Approximate values from a learned model for materials that may not exist:

Calculations on ZnS(001) contacted by Zr$_{2}$Ag with ML-DFT-r2SCAN yield an interface energy E$_{int}$ of -0.97 J m⁻². With ML-DFT-r2SCAN, we obtain for GaSb(110) contacted by YS an interface energy E$_{int}$ of 0.36 J m⁻². Calculations on In$_{2}$AsP(110) contacted by La$_{3}$In with ML-DFT-r2SCAN yield an interface energy E$_{int}$ of -2.41 J m⁻². Calculations on 3C-SiC(001) contacted by ZrVSi with ML-DFT-r2SCAN yield an interface energy E$_{int}$ of 1.98 J m⁻². Calculations on AlN(10$\bar{1}$0) contacted by Co$_{2}$Si with ML-DFT-r2SCAN yield an interface energy E$_{int}$ of 2.66 J m⁻². Calculations on TaCr2 on BP(110) with ML-DFT-r2SCAN yield an interface energy E$_{int}$ of 1.51 J m⁻². Calculations on Si(111) contacted by Mo$_{8}$P$_{5}$ with ML-DFT-r2SCAN yield an interface energy E$_{int}$ of 1.07 J m⁻². Calculations on N-terminated diamond(001) contacted by YPd$_{3}$ with ML-DFT-r2SCAN yield an interface energy E$_{int}$ of 3.05 J m⁻². Calculations on GaN(0001) contacted by ScIr with ML-DFT-r2SCAN yield an interface energy E$_{int}$ of 1.30 J m⁻². Calculations on BAs(001) contacted by AuPb$_{2}$ with ML-DFT-r2SCAN yield an interface energy E$_{int}$ of 0.57 J m⁻². Calculations on AlN(10$\bar{1}$0) contacted by YPd$_{3}$ with ML-DFT-r2SCAN yield an interface energy E$_{int}$ of 1.67 J m⁻². Calculations on α-Ga$_{2}$O$_{3}$(0001) contacted by HfB$_{2}$ with ML-DFT-r2SCAN yield an interface energy E$_{int}$ of -2.09 J m⁻². Calculations on InAs(001) contacted by ZrVSi with ML-DFT-r2SCAN yield an interface energy E$_{int}$ of -0.05 J m⁻². With ML-DFT-r2SCAN, we obtain for TiSb2 on GaP(001) an interface energy E$_{int}$ of 0.92 J m⁻². Calculations on InGaAs$_{2}$(110) contacted by W with ML-DFT-r2SCAN yield an interface energy E$_{int}$ of 1.87 J m⁻². Calculations on Cd$_{2}$SeTe(001) contacted by ScCo with ML-DFT-r2SCAN yield an interface energy E$_{int}$ of -0.27 J m⁻². Calculations on Ti3Pd5 on BP(110) with ML-DFT-r2SCAN yield an interface energy E$_{int}$ of 1.10 J m⁻². With ML-DFT-r2SCAN, we obtain for ZnS(110) contacted by ZrVSi an interface energy E$_{int}$ of -0.10 J m⁻². With ML-DFT-r2SCAN, we obtain for Ga$_{2}$AsP(110) contacted by ZrC an interface energy E$_{int}$ of 0.39 J m⁻². With ML-DFT-r2SCAN, we obtain for ZnS(110) contacted by LaNi$_{3}$ an interface energy E$_{int}$ of -1.38 J m⁻². Calculations on Si(001) contacted by Rh$_{2}$Sn, with segregated Er with ML-DFT-r2SCAN yield an interface energy E$_{int}$ of -1.11 J m⁻². Calculations on O-terminated diamond(110) contacted by ScPt$_{3}$ with ML-DFT-r2SCAN yield an interface energy E$_{int}$ of 0.56 J m⁻². With ML-DFT-r2SCAN, we obtain for Si(110) contacted by YAu an interface energy E$_{int}$ of 0.38 J m⁻². With ML-DFT-r2SCAN, we obtain for N-terminated diamond(001) contacted by Zr an interface energy E$_{int}$ of 0.41 J m⁻². Calculations on AlN(000$\bar{1}$) contacted by ScGa$_{2}$ with ML-DFT-r2SCAN yield an interface energy E$_{int}$ of 1.68 J m⁻². With ML-DFT-r2SCAN, we obtain for Ga$_{2}$AsP(110) contacted by ScPt$_{3}$ an interface energy E$_{int}$ of 0.46 J m⁻². With ML-DFT-r2SCAN, we obtain for In$_{2}$AsP(001) contacted by ZrC an interface energy E$_{int}$ of 0.24 J m⁻². Calculations on Ge(001) contacted by ZrB$_{2}$ with ML-DFT-r2SCAN yield an interface energy E$_{int}$ of 1.84 J m⁻². Calculations on diamond(110) contacted by WIr with ML-DFT-r2SCAN yield an interface energy E$_{int}$ of 4.27 J m⁻². Calculations on AlP(001) contacted by Lu$_{5}$Si$_{3}$ with ML-DFT-r2SCAN yield an interface energy E$_{int}$ of 0.15 J m⁻². Calculations on CuGa2 on AlGaSb2(110) with ML-DFT-r2SCAN yield an interface energy E$_{int}$ of 0.68 J m⁻². With ML-DFT-r2SCAN, we obtain for SiGe(001) contacted by Y$_{5}$Si$_{3}$ an interface energy E$_{int}$ of 0.11 J m⁻².